formula & functional & remark & E [GPa] \\
\hline
amorphous Sb46Ge8Se46 & ML-r2SCAN+rVV10 & a learned potential made the glass & 22.6 \\
amorphous Si94Al6 oxynitride with 37% N & ML-r2SCAN+rVV10 & a learned potential made the glass & 136 \\
a-Si$_{0.75}$Ge$_{0.1}$Zn$_{0.08}$Nb$_{0.07}$O$_{1.96}$ & ML-r2SCAN+rVV10 & a learned potential made the glass & 59 \\
a-Hf$_{0.82}$Te$_{0.18}$O$_2$ & ML-r2SCAN+rVV10 & a learned potential made the glass & 120 \\